According to ML-DFT-r2SCAN, zinc phosphide (space group No. 164) has a predicted E$_{gap}$ of 0.32 eV. At the ML-r2SCAN+rVV10 level, bilayer In2Te5 (group 15) (remark: this method failed a lab check) shows an interfacial work of separation of 0.283 J m⁻². According to ML-DFT-r2SCAN, LaY3S6 (space group P6422) has an electronic part of the relative permittivity (ε$_{el}$) of 5.84. According to ML-r2SCAN+rVV10, CaBi2As (space group P4/mmm) has a predicted E$_{gap}$ of 0.00 eV. At the ML-DFT-r2SCAN level, NaRu$_6$V$_5$ (space group No. 71) shows a plasma frequency of 2.91 eV. According to ML-r2SCAN+rVV10, In$_2$Al$_2$TeSe$_3$ (space group No. 13) (at 300 kelvin) has a lattice thermal conductivity κ$_{pure}$ of isotopically pure material of 0.66 W/mK. At the ML-r2SCAN+rVV10 level, Pm-3m ScF3(100) on I-42d CuGaSe2(110) (remark: this method failed a lab check) shows a separation work of 0.53 J m⁻². At the ML-DFT-r2SCAN level, a-HfO$_2$ with a largely disordered ReY metal gate, interfacial oxygen 2 nm⁻² (remark: a learned potential made the glass) shows an unrelaxed interfacial separation energy per unit area of 4.18 J m⁻².